Surrogate-model predictions

Rh(001)/MgWO₄(010) interface; surrogate r²SCAN+rVV10 (remark: this method failed a lab check: a work of adhesion's change between two substrates); W_sep 0.98 J m⁻²
rhombohedral RbIO₃(11-20) on top of cubic SrS(100); surrogate r²SCAN+rVV10; W_sep 0.51 J m⁻²
B2 TiRe(111) on top of bcc Nb(100); surrogate r²SCAN+rVV10; W_sep 5.59 J m⁻²
D03 LaMg₃(110) on top of cubic NiMnSb(111); surrogate r²SCAN+rVV10; W_sep 2.25 J m⁻²
cubic LiBr(100) on top of trigonal Cs₂PtC₂(10-10); surrogate r²SCAN+rVV10; W_sep 0.23 J m⁻²
cubic YPd₃(111) on top of monoclinic As₂Te₃(100); surrogate r²SCAN+rVV10 (remark: this method failed a lab check: work of separation); W_sep 1.5 J m⁻²
cubic CoSi₂(110) on top of orthorhombic CaTiO₃(010); surrogate r²SCAN+rVV10 (remark: this method failed a lab check: work of separation); W_sep 1.3 J m⁻²
P-3m1 Ti2O(0001) on Pbcn W2C(010); surrogate r²SCAN+rVV10; W_sep 5.6 J m⁻²
TiAl(101)/TeO₂(101) interface; surrogate r²SCAN+rVV10 (remark: this method failed a lab check: a work of adhesion's change between two substrates); W_sep 3.26 J m⁻²
hcp Os(10-10) on top of orthorhombic CrB(010); surrogate r²SCAN+rVV10; W_sep 5.81 J m⁻²
cubic CdTe(100) on top of rock-salt MgO(100); surrogate r²SCAN+rVV10; W_sep 0.39 J m⁻²
Mg(0001)/Ta₂Si(112) interface; surrogate r²SCAN+rVV10 (remark: this method has passed no lab check, and failed one on pairs that react); W_sep 2.3 J m⁻²
β-W(100) on top of cubic V₃Sb(100); surrogate r²SCAN+rVV10; W_sep 5.98 J m⁻²
cubic YSb(100) on top of rhombohedral MgCN₂(01-12); surrogate r²SCAN+rVV10 (remark: this method failed a lab check: work of separation); W_sep 0.45 J m⁻²
trigonal MgBe₂N₂(0001) on top of rhombohedral RbDyO₂(0001); surrogate r²SCAN+rVV10; W_sep 0.2 J m⁻²
trirutile MgTa₂O₆(100) on top of rhombohedral BaSiF₆(11-20); surrogate r²SCAN+rVV10; W_sep 0.53 J m⁻²
tetragonal Fe₂B(211) on top of α-W(110); surrogate r²SCAN+rVV10; W_sep 5.18 J m⁻²
β′-NbRu(101) on top of trigonal Nd₂O₂Se(01-11); surrogate r²SCAN+rVV10 (remark: this method failed a lab check: work of separation); W_sep 1.74 J m⁻²
orthorhombic Ag₂SO₄(011) on top of cubic Ba₂MgWO₆(110); surrogate r²SCAN+rVV10; W_sep 0.87 J m⁻²
I4/mcm CuAl2(211) on Pa-3 PdAs2(100); surrogate r²SCAN+rVV10; W_sep 1.86 J m⁻²
tetragonal CuBSe₂(110) on top of α-BiTaO₄(010); surrogate r²SCAN+rVV10; W_sep 0.36 J m⁻²
hexagonal Ta₂GaC(0001) on top of B2 TiTc(111); surrogate r²SCAN+rVV10; W_sep 4.89 J m⁻²
orthorhombic Nb₃B₄(001) on top of rhombohedral TlSbTe₂(0001); surrogate r²SCAN+rVV10 (remark: this method failed a lab check: work of separation); W_sep 1.02 J m⁻²
cubic Ba₂MgWO₆(100) on top of orthorhombic SrSnO₃(010); surrogate r²SCAN+rVV10; W_sep 2.82 J m⁻²